Estimates for ideal, clean interfaces

[ML-estimated r2SCAN+rVV10] Au(111) on AlPO4(10−12) (berlinite structure) (remark: this method failed a lab check: a work of adhesion's change between two substrates): interface separation energy = 0.33 J/m2
[ML-estimated r2SCAN+rVV10] P6/mmm aluminum diboride (0001)/I41/amd tin(100) junction: work of separation per unit area = 1.21 J/m2
[ML-estimated r2SCAN+rVV10] Pt(001) on Al2SiO5(001) (andalusite structure) (remark: this method failed a lab check: a work of adhesion's change between two substrates): interface separation energy = 0.96 J/m2
[ML-estimated r2SCAN+rVV10] P-6m2 LiPd(10-10)/Pm-3m PrMg(100) junction: work of separation per unit area = 2.78 J/m2
[ML-estimated r2SCAN+rVV10] P213 cobalt monosilicide (111)/P-6m2 LiPd(0001) junction: work of separation per unit area = 3.07 J/m2
[ML-estimated r2SCAN+rVV10] Fm-3m sodium iodide (110)/P21/m zirconium triselenide (001) junction: work of separation per unit area = 0.23 J/m2
[ML-estimated r2SCAN+rVV10] Imma BaAg2(011)/P6/mmm zirconium diboride (11-20) junction: work of separation per unit area = 1.84 J/m2
[ML-estimated r2SCAN+rVV10] I4/mcm dizirconium silicide (101)/Pnnm calcium bromide (010) junction (remark: this method failed a lab check: work of separation): work of separation per unit area = 0.85 J/m2
[ML-estimated r2SCAN+rVV10] P63/mmc magnesium(10-11)/P-6m2 gallium selenide (0001) junction (remark: this method failed a lab check: work of separation): work of separation per unit area = 0.33 J/m2
[ML-estimated r2SCAN+rVV10] Pm-3m tetrairon nitride (100)/P-31m cadmium metaarsenate (10-10) junction (remark: this method failed a lab check: work of separation): work of separation per unit area = 4.06 J/m2
[ML-estimated r2SCAN+rVV10] P-6m2 tantalum nitride (11-20)/P-6m2 molybdenum monocarbide (11-20) junction: work of separation per unit area = 7.23 J/m2
[ML-estimated r2SCAN+rVV10] I4/mmm WSi2(110) on P4/nmm LaOF(100) (remark: this method failed a lab check: work of separation): work of separation per unit area = 1.22 J/m2
[ML-estimated r2SCAN+rVV10] Pmn21 AgCd2GaS4(100)/Pnnm calcium bromide (010) junction: work of separation per unit area = 0.43 J/m2
[ML-estimated r2SCAN+rVV10] R-3m antimony(0001)/Pm-3m ZrRh3(111) junction: work of separation per unit area = 2.13 J/m2
[ML-estimated r2SCAN+rVV10] P4/mbm yttrium tetraboride (001)/Fm-3m aluminum(100) junction: work of separation per unit area = 2.49 J/m2
[ML-estimated r2SCAN+rVV10] P63/mmc manganese bismuth (10-10)/Imma barium metaplumbate (001) junction (remark: this method failed a lab check: work of separation): work of separation per unit area = 2.59 J/m2
[ML-estimated r2SCAN+rVV10] R-3m SrZrN2(10-14)/Pnma Sr3SiO(100) junction: work of separation per unit area = 0.82 J/m2
[ML-estimated r2SCAN+rVV10] Fm-3m magnesium sulfide (100)/I-42d zinc germanium phosphide (110) junction: work of separation per unit area = 0.59 J/m2
[ML-estimated r2SCAN+rVV10] P6/mmm ScB2(11-20) on Pnma GeS(100) (remark: this method failed a lab check: work of separation): work of separation per unit area = 1.51 J/m2
[ML-estimated r2SCAN+rVV10] Pmmn Ag3Sn(001)/P6/mmm titanium diboride (10-12) junction: work of separation per unit area = 2.36 J/m2
[ML-estimated r2SCAN+rVV10] iron(110)/niobium nitride (110) (remark: this method has passed no lab check, and failed one on pairs that react): interface separation energy = 4 J/m2
[ML-estimated r2SCAN+rVV10] cerium(001)/lithium oxide (111) (remark: this method failed a lab check: a work of adhesion's change between two substrates): interface separation energy = 0.7 J/m2
[ML-estimated r2SCAN+rVV10] Pm-3m TaIr3(111)/Fd-3m silicon(110) junction (remark: this method failed a lab check: work of separation): work of separation per unit area = 4.09 J/m2
[ML-estimated r2SCAN+rVV10] Im-3m tungsten(110)/Fm-3m strontium fluoride (111) junction (remark: this method failed a lab check: work of separation): work of separation per unit area = 0.58 J/m2
[ML-estimated r2SCAN+rVV10] I41/amd tungsten monoboride (112)/P-6m2 tungsten carbide (10-10) junction: work of separation per unit area = 4.08 J/m2
[ML-estimated r2SCAN+rVV10] P-6m2 NbN(10-12) on P4/nmm TaMoN(001): work of separation per unit area = 2.98 J/m2
[ML-estimated r2SCAN+rVV10] Fm-3m cobalt(100)/Pnma hafnium monosilicide (210) junction: work of separation per unit area = 4.14 J/m2
[ML-estimated r2SCAN+rVV10] Fm-3m gold(100)/Pnma barium iodide (101) junction (remark: this method failed a lab check: work of separation): work of separation per unit area = 0.67 J/m2
[ML-estimated r2SCAN+rVV10] R-3c Zr3O(0001)/R-3m thallium(I) oxide (0001) junction (remark: this method failed a lab check: work of separation): work of separation per unit area = 1.3 J/m2
[ML-estimated r2SCAN+rVV10] Im-3m sodium(110)/Fd-3m bismuth stannate (110) junction (remark: this method failed a lab check: work of separation): work of separation per unit area = 1.51 J/m2
[ML-estimated r2SCAN+rVV10] Pnma Pt3Ge2(100)/Pnma ZrPtGe(001) junction: work of separation per unit area = 3.35 J/m2
[ML-estimated r2SCAN+rVV10] Cmcm BaCu4S3(011)/Fdd2 gold(III) oxide (110) junction: work of separation per unit area = 2.61 J/m2